Machine-learning estimates, not calculations

| formula | symmetry | system | theory | remark | result |
|---|---|---|---|---|---|
| θ-Al2O3 | - | C_O-K_i pair | surrogate HSE06 | - | binding energy when E_F lies at the valence band's top -1.62 eV |
| wurtzite AlN | - | Ca_Al-Na_Al complex | estimated HSE06 | - | energy lowering upon pairing, Ca_Al(+1) + Na_Al(+1) → Ca_Al–Na_Al(+2) 0.4 eV |
| wurtzite ZnO | - | Ge_Zn–V_Zn complex [-2] | surrogate HSE06 | - | rate-limiting migration barrier 1.39 eV |
| Hf0.5Zr0.5O2 in hafnia's polar orthorhombic form, with Hf and Zr in alternate (001) planes | - | extra Fe atom between lattice sites in the first coordination shell of the Si-on-Hf substitution | estimated HSE06 | - | defect-pair binding energy for Si_Hf(0) + Fe_i(0) → Si_Hf–Fe_i(0) 1 eV |
| fluorite CeO2 | - | vacant O site next to a Mn_i interstitial | surrogate HSE06 | - | neutral complex dissociation energy 0.95 eV |
| polar orthorhombic HfO2 | Pca21 | Na-on-Hf substitution next to a single Na atom replacing Hf | surrogate HSE06 | - | binding energy of the pair in charge state +1 1.15 eV |
| zinc-blende AlAs | - | Mg occupying one Al site immediately neighbouring the Fe_Al substitutional defect | estimated HSE06 | - | binding energy (positive if they attract) (between neutral defects) 0.45 eV |
| monoclinic Ga2O3 | - | Mn_i interstitial beside substitutional Mo on the Ga sublattice | ML-estimated HSE06 | shallow levels aren't counted | +3/+2 level relative to the VBM 1.99 eV |
| β-Si3N4 | - | Na_i defect immediately neighbouring S occupying one N site | ML-predicted HSE06 | - | binding energy of the complex formed via S_N(-1) + Na_i(-1) → S_N–Na_i(-2) 1.19 eV |
| In2O3 | Ia-3 | Ni migration by the interstitial mechanism, bixbyite, charge 0 | ML-r2SCAN | - | migration barrier 0.83 eV |
| rutile GeO2 | - | F on the O sublattice adjacent to a single Li interstitial | ML-estimated HSE06 | - | binding energy (positive if they attract) (Fermi level at mid-gap) -0.32 eV |
| rhombohedral LaAlO3 | - | one Si atom in place of a host La atom and substitutional In on the La site side by side | estimated HSE06 | shallow levels aren't counted | +3/+2 transition level relative to the CBM (downward) 5.31 eV |
| Ni | Fm-3m | Cd on Ni moving with a neighbouring V_Ni, fcc | estimated r2SCAN | - | kinetic barrier to long-range diffusion 1.33 eV |
| anatase TiO2 | - | single Lu atom replacing Ti and Se occupying one O site on neighbouring sites | ML-predicted HSE06 | shallow levels aren't counted | (+1/-1) level measured from the valence band maximum 2.02 eV |
| orthorhombic Si2N2O | - | Hf occupying one Si site and a vacancy on the Si sublattice side by side | ML-HSE06 | - | binding energy (positive if they attract) (Fermi level at mid-gap) 1.55 eV |
| SiGe, ordered as zinc blende (the real alloy is random) | - | substitutional Sb on the Si site adjacent to the Pd_Si substitutional defect | ML-HSE06 | shallow levels aren't counted | thermodynamic charge transition level (0/-1) from the valence band 0.8 eV |
| 3C-SiC | F-43m | P in place of one Si atom next to Sc in place of one C atom | ML-HSE06 | shallow levels aren't counted | (+1/0) level measured from the valence band maximum 1.12 eV |
| zinc-blende ZnSe | - | nearest-neighbor pair of C substituting for Se and substitutional Al on the Zn sublattice | surrogate HSE06 | - | binding energy with the Fermi level at the conduction band's bottom 1.32 eV |
| wurtzite GaN | - | Hf on Ga's site next to P on N's site | surrogate HSE06 | - | neutral complex dissociation energy -0.22 eV |
| diamond (C) | - | Cl interstitial and Sn occupying one C site side by side | surrogate HSE06 | shallow levels aren't counted | transition level for 0/-1 relative to the VBM 4.11 eV |
| Sc2O3 | - | Pt_int, q = 0, bixbyite | surrogate HSE06 | - | migration barrier 1.57 eV |
| Ru | P63/mmc | Sc_Ru with a neighbouring V_Ru, hcp | surrogate r2SCAN | - | migration barrier 2.38 eV |
| zinc-blende GaP | - | nearest-neighbour pair of Nb occupying one Ga site and a vacant Ga site | ML-predicted HSE06 | shallow levels aren't counted | energy of the +1/0 transition above the valence band top 0.35 eV |
| cubic Y2O3 | - | interstitial Cu as a nearest neighbour of interstitial Fe | ML-estimated HSE06 | - | charge-conserving binding energy for Cu_i(+1) + Fe_i(+1) → Cu_i–Fe_i(+2) -0.02 eV |